# Properties predicted by machine learning for possibly hypothetical materials (not simulated directly)

With ML-DFT (r2SCAN), we obtain for amorphous SiO2/HfO2 with an oxide layer of 75% Sm and 25% Na (remark: a learned potential made the glass; this method failed a lab check; the HfO2 is largely crystalline) a ΔVt of -0.873 V.
With ML-DFT (r2SCAN), we obtain for (Lu,Sc)O$_{x}$-inserted amorphous SiO$_{2}$/HfO$_{2}$ (inserted cations: 50% Lu, 50% Sc) (remark: a learned potential made the glass; this method failed a lab check; the HfO2 is largely crystalline) a ΔVt of -0.188 V.